Estimates for ideal, clean interfaces

{"compound": "P-3m1 CaMg2As2(0001) on R-3m CdCl2(0001)", "method": "surrogate r2SCAN+rVV10", "work of separation [J/m²]": 0.25}
{"compound": "orthorhombic Pb3O4(100) on a cubic Rb2PtCl6(100) substrate", "method": "surrogate r2SCAN+rVV10", "work of separation [J/m²]": 0.21}
{"compound": "β-Co(110) on a tetragonal Pt2Si(100) substrate", "method": "surrogate r2SCAN+rVV10", "work of separation [J/m²]": 3.4}
{"compound": "Pa-3 FeS2(100) on Pm-3m CsPbCl3(100)", "method": "surrogate r2SCAN+rVV10", "work of separation [J/m²]": 0.61}
{"compound": "monoclinic Cu6Sn5(100) on a cubic Mo3Ge(110) substrate", "method": "surrogate r2SCAN+rVV10", "work of separation [J/m²]": 3.64}
{"compound": "hexagonal ScB2(11-20) on a tetragonal TaTe4(100) substrate", "method": "surrogate r2SCAN+rVV10", "work of separation [J/m²]": 1.35}
{"compound": "A15 Nb3Te(100) on a TiAl3-type NbGa3(112) substrate", "method": "surrogate r2SCAN+rVV10", "work of separation [J/m²]": 3.45}
{"compound": "cubic Ca(111) on a hexagonal MoSe2(0001) substrate", "method": "surrogate r2SCAN+rVV10", "remark": "this method failed a lab check: work of separation", "work of separation [J/m²]": 1.15}
{"compound": "P63/mmc CuScO2(11-20) on Fd-3m C(100)", "method": "surrogate r2SCAN+rVV10", "work of separation [J/m²]": 2.21}
{"compound": "Co(0001)/Co-terminated FeSi-type CoSi(111)", "method": "surrogate r2SCAN+rVV10", "remark": "this method has passed no lab check, and failed one on pairs that react", "work of separation [J/m²]": 3.75}
{"compound": "orthorhombic AlGaN2(010) [wurtzite (10-10)] on a tetragonal Sr4As2O(001) substrate", "method": "surrogate r2SCAN+rVV10", "work of separation [J/m²]": 1.75}
{"compound": "monoclinic Ti8Se3(001) on a tetragonal FeNi(001) substrate", "method": "surrogate r2SCAN+rVV10", "work of separation [J/m²]": 3.42}
{"compound": "Y(0001)/lithium niobate-type LiTaO3(11−20)", "method": "surrogate r2SCAN+rVV10", "remark": "this method failed a lab check: a work of adhesion's change between two substrates", "work of separation [J/m²]": 2.36}
{"compound": "F-43m SiC(110) on F-43m BN(100)", "method": "surrogate r2SCAN+rVV10", "work of separation [J/m²]": 2.46}
{"compound": "B1 KF(100) on a cubic La2Hf2O7(110) substrate", "method": "surrogate r2SCAN+rVV10", "work of separation [J/m²]": 0.66}
{"compound": "cubic LaB6(111) on a monoclinic Ga4GeO8(20-1) substrate", "method": "surrogate r2SCAN+rVV10", "remark": "this method failed a lab check: work of separation", "work of separation [J/m²]": 0.82}